compound, symmetry, system, theory, remark, result
SnSr2O4, Imma, "(001) surface plane, from the bulk band edges", ML-r2SCAN+U, -, ionization energy 4.74 eV
graphite/ML MoSi2N4 contact, -, -, ML-r2SCAN+rVV10, -, unrelaxed work of separation 0.35 J/m²
CrMnAsO6, P42nm, "(100) surface plane, from the bulk band edges", ML-HSE06, -, ionization energy 8.79 eV
TaSr2N3, C2/c, "(110) surface plane, from the bulk band edges", ML-HSE06, -, ionization energy 3.38 eV
Fe3TaC, Pm-3m, (100) surface plane, ML-RPBE, -, adsorption energy of CH3 by RPBE 0.23 eV
V3NaO7, Pmmn, -, ML-r2SCAN+U, -, hole mass 10.1 m_e
Al3Sc(111) on La2O3(0001) (A-type sesquioxide structure), -, -, ML-r2SCAN+rVV10 with HSE06 band edges, -, electron barrier 1.48 eV
Ba3Na4Sn3B2W3O23, P312, -, ML-r2SCAN, -, hole mass 9.6 m_e
V4SiTe4, Pbam, -, ML-r2SCAN+rVV10, -, predicted band gap 0.00 eV
Ga2Se3, Cc, "H at an interstitial site, in the growth that favours it most", ML-r2SCAN with HSE06 band edges, further charges may be stable, formation energy with Fermi level in mid gap 1.31 eV
PaLi3F8, I4/mmm, -, ML-r2SCAN, -, electronic permittivity 2.33
Ag2Bi2O2TeS, Pmmm, -, ML-r2SCAN, -, electron effective mass 0.230 electron masses